compound & symmetry & theory & compression modulus [GPa] \\
\hline
Bi3Zn3ULa3O15 & No. 99 & ML-r2SCAN+rVV10 & 102 \\
Sn3AgCs3Se8 & No. 125 & ML-r2SCAN+rVV10 & 19.5 \\
PdThTb & No. 132 & ML-DFT-r2SCAN & 74 \\
TiSnN2 & No. 166 & ML-r2SCAN+rVV10 & 171 \\